# Surrogate-model predictions for real and hypothetical materials

Hf5ZnBi3 (P63/mcm) by ML-DFT (r2SCAN) => plasma frequency 2.68 eV
Mg5Au2In2 (Cmce, #64) by ML-DFT (r2SCAN) => plasma frequency 5.14 eV
PdCrNiIr (Pmmm) by ML-DFT (r2SCAN) => plasma frequency 5.15 eV
Sc2CoPt4Ge3 (P-4m2) by ML-DFT (r2SCAN) => plasma frequency 2.79 eV
Y2ScRh4Au3O2 (I4/mmm, #139) by ML-DFT (r2SCAN) => plasma frequency 3.51 eV
HfIr6Al5 (Immm) by ML-DFT (r2SCAN) => plasma frequency 4.29 eV
NbVAu (P-1, #2) by ML-DFT (r2SCAN) => plasma frequency 3.00 eV
Rb3U2NpSe6 (C2/m, #12) by ML-r2SCAN+rVV10 => plasma frequency 0.47 eV
Sc3Ga (Cmmm, #65) by ML-DFT (r2SCAN) => plasma frequency 2.72 eV
ZnGaSb2 (I-42d, #122) by ML-r2SCAN+rVV10 => plasma frequency 4.46 eV
CoNi3Ga4 (Im-3m, #229) by ML-DFT (r2SCAN) => plasma frequency 5.87 eV
Ti5Mo9N5 (P4/mmm, #123) by ML-DFT (r2SCAN) => plasma energy in r2SCAN 4.01 eV
Pt6AuIn (P4/mmm, #123) by ML-DFT (r2SCAN) => plasma frequency 5.68 eV
Ta2V11 (R-3m) by ML-DFT (r2SCAN) => plasma frequency 2.30 eV
Zr3Ga4FeCu (C2/m, #12) by ML-DFT (r2SCAN) => plasma frequency 2.14 eV
Sr4PtAl3 (Pmm2, #25) by ML-DFT (r2SCAN) => plasma frequency 2.91 eV
YCo4In (F-43m, #216) by ML-DFT (r2SCAN) => plasma frequency 3.60 eV
Ir2PtZn6 (P6/mmm, #191) by ML-DFT (r2SCAN) => plasma frequency 5.55 eV
Mg4NiIn (P21/m) by ML-DFT (r2SCAN) => plasma frequency 4.93 eV
Na3SnBi2 (Cmcm) by ML-r2SCAN+rVV10 => plasma frequency 5.00 eV
Tb11Ni4In9 (Cmmm, #65) by ML-DFT (r2SCAN) => plasma frequency 2.63 eV
Mn2ZnGa3Ni3Rh3 (I-4m2, #119) by ML-DFT (r2SCAN) => plasma frequency 3.92 eV
HfZr2V3B6Sb3 (Cmcm, #63) by ML-DFT (r2SCAN) => plasma frequency 2.61 eV
Sc3Ta4Ti3MoW6 (Pm, #6) by ML-DFT (r2SCAN) => plasma frequency 3.49 eV
Ta7Fe6B8 (P6/m) by ML-DFT (r2SCAN) => plasma frequency 1.80 eV
TiV2 (Fd-3m, #227) by ML-r2SCAN+rVV10, from the Fermi surface => mean plasma frequency 3.43 eV
Nd6Ga36CoPd2 (P-31m) by ML-DFT (r2SCAN) => plasma frequency 3.58 eV
Tl3V12CdSn12 (P21/m) by ML-DFT (r2SCAN) => plasma frequency 1.82 eV
Ta5Pd (C2/m, #12) by ML-DFT (r2SCAN) => plasma frequency 5.04 eV
La2Co3Si3PdRh2 (P-62m, #189) by ML-DFT (r2SCAN) => plasma frequency 2.29 eV
Mg3Ga12Sn (P4/mmm, #123) by ML-DFT (r2SCAN) => plasma frequency 8.35 eV
Sc6Mn2Ag (Cmcm, #63) by ML-DFT (r2SCAN) => plasma frequency 1.76 eV